Values estimated by a neural network for possibly hypothetical materials.

crystal & method & remark & E$_{c}$ − E$_{F}$ at the interface [eV] \\
\hline
P4/mbm V3B2(100) on P-3m1 BaMg2Sb2(0001) & ML-r2SCAN+rVV10 with HSE06 band edges & this method failed a lab check & 0.22 \\